Estimated by a model fitted to DFT

* monoclinic Ga2O3, F-for-O substitution neighboring an I-for-O substitution (F_O–I_O): ML-estimated HSE06 binding energy (positive if they attract) (F_O(+1) + I_O(+2) → F_O–I_O(+3)) -0.43 eV
* HfO2 (space group Pca21), W on Hf's site next to interstitial Cu: estimated HSE06 binding energy (positive if they attract) (W_Hf(-2) + Cu_i(-1) → W_Hf–Cu_i(-3)) 1.24 eV
* 4H-SiC, Ru-for-C substitution neighboring a Sc-for-Si substitution (Ru_C–Sc_Si): ML-estimated HSE06 binding energy (positive if they attract) (Ru_C(+1) + Sc_Si(-1) → Ru_C–Sc_Si(0)) 1.27 eV
* C (space group Fd-3m), O at a substitutional site neighboring a Mn interstitial (O_C–Mn_i): ML-HSE06 binding energy (positive if they attract) (O_C(-1) + Mn_i(0) → O_C–Mn_i(-1)) 5.73 eV
* diamond cubic Si, Ag at a substitutional site neighboring a Si interstitial (Ag_Si–Si_i): ML-HSE06 binding energy (positive if they attract) (Ag_Si(0) + Si_i(+1) → Ag_Si–Si_i(+1)) 3.14 eV
* zinc-blende ZnS (space group F-43m), Ag on Zn's site next to B on Zn's site: estimated HSE06 binding energy (positive if they attract) (between neutral defects) 3.34 eV
* ordered Hf0.5Zr0.5O2 (space group Pc), Ag-for-Zr substitution neighboring a K-for-Hf substitution (Ag_Zr–K_Hf), compositionally ordered alloy: estimated HSE06 binding energy (positive if they attract) (Ag_Zr(-1) + K_Hf(0) → Ag_Zr–K_Hf(-1)) 1.32 eV
* α-Al2O3 (space group R-3c), Zn-for-Al substitution neighboring a Cl interstitial (Zn_Al–Cl_i): estimated HSE06 binding energy (positive if they attract) (Zn_Al(-1) + Cl_i(+1) → Zn_Al–Cl_i(0)) 0.96 eV
* hexagonal GaN, Ge-for-Ga substitution neighboring a Mn interstitial (Ge_Ga–Mn_i): estimated HSE06 binding energy (positive if they attract) (Ge_Ga(+1) + Mn_i(+3) → Ge_Ga–Mn_i(+4)) -1.64 eV
* Si2N2O (space group Cmc21), Sn on Si's site next to interstitial K: ML-HSE06 binding energy (positive if they attract) (between neutral defects) 1.92 eV
* ZB InP, Sr-for-In substitution neighboring a Na interstitial (Sr_In–Na_i): ML-HSE06 binding energy (positive if they attract) (between neutral defects) 1.8 eV
* quartz (SiO2) (space group P3_221), As-for-O substitution neighboring a Cu-for-Si substitution (As_O–Cu_Si): estimated HSE06 binding energy (positive if they attract) (As_O(0) + Cu_Si(-2) → As_O–Cu_Si(-2)) 2.94 eV
* alpha-SnO (space group P4/nmm), H interstitial neighboring a Na interstitial (H_i–Na_i): ML-HSE06 binding energy (positive if they attract) (H_i(+1) + Na_i(+1) → H_i–Na_i(+2)) -0.05 eV
* hexagonal La2O3, Ti-for-La substitution neighboring a Ni interstitial (Ti_La–Ni_i): ML-estimated HSE06 binding energy (positive if they attract) (Fermi level at mid-gap) 0.49 eV
* molybdenite (MoS2) (space group P6_3/mmc), Zn-for-Mo substitution neighboring a Mo interstitial (Zn_Mo–Mo_i): surrogate HSE06 binding energy (positive if they attract) (Fermi level at the valence band's top) 1.71 eV
* cubic Y2O3, Sc-for-Y substitution neighboring a Sr-for-Y substitution (Sc_Y–Sr_Y): ML-predicted HSE06 binding energy (positive if they attract) (Sc_Y(0) + Sr_Y(0) → Sc_Y–Sr_Y(0)) 0.43 eV